Compound & Functional & Remark & Hole barrier from the first layer into the second [eV] \\
\hline
β-Al$_{0.25}$In$_{0.5}$Ga$_{1.25}$O$_{3}$/β-Ga$_{1.75}$Al$_{0.25}$O$_{3}$ heterojunction, pseudomorphic on β-Al$_{0.75}$In$_{0.5}$Ga$_{0.75}$O$_{3}$(010) & an ML model of a dielectric-dependent hybrid + SOC & this method failed a lab check & 0.05 \\
KSb$_{0.75}$Ta$_{0.25}$O$_{3}$/SrGe$_{0.75}$Zr$_{0.25}$O$_{3}$ heterojunction, pseudomorphic on LaScO$_{3}$(001) & an ML model of a dielectric-dependent hybrid + SOC & this method failed a lab check & -0.51 \\
CaHfO$_{3}$/Pb$_{0.5}$Ca$_{0.5}$SnO$_{3}$ heterojunction, pseudomorphic on SrTiO$_{3}$(001) & an ML model of a dielectric-dependent hybrid + SOC & this method failed a lab check & -1.16 \\
CaTi$_{0.75}$Sn$_{0.25}$O$_{3}$/SrTi$_{0.5}$Sn$_{0.5}$O$_{3}$ heterojunction, pseudomorphic on SrTiO$_{3}$(001) & an ML model of a dielectric-dependent hybrid + SOC & this method failed a lab check & 0.21 \\